Machine-learning estimates:

amorphous Si0.8Ga0.2O0.76N0.76–GaN interface by ML-r²SCAN with hybrid band edges (remark: a learned potential made the glass; this method failed a lab check) → electron barrier 2.4 eV
triclinic C13H13S3O6 in P-1 by ML-r²SCAN+rVV10 → mean electron effective mass 6 electron masses